Surrogate-model predictions for real and hypothetical materials (not simulated directly)

Task: estimate the ML-r2SCAN result for Re on top of Si(110), with As segregation.
Answer: energy per unit interface area 0.86 J/m²

Q: What does ML-r2SCAN+rVV10 with HSE06 band edges give for nitrogen incorporated on the oxygen sublattice in lithium ozonide (LiO3) (space group Cmcm, no. 63) (growth conditions giving the lowest defect formation energy) (remark: further charges may be stable)?
A: The ΔH_f (E_F = E_VBM + E_g/2) is 2.52 eV.